Estimates, from a fitted model

As for CoSb2H4S6O2, its ML-estimated volume per atom is 19.35 Å³/atom.

As for TlTeO₃F, its ML-estimated band gap is 3.45 electron-volts.

As for SrCoMg₅Ho₂, its ML-estimated highest optical phonon frequency is 299 cm⁻¹.

As for ZrC2N2, its ML-estimated bulk modulus is 97 GPa.

As for NbZn₂Ag₃O₆, its ML-estimated Debye temperature is 280 K.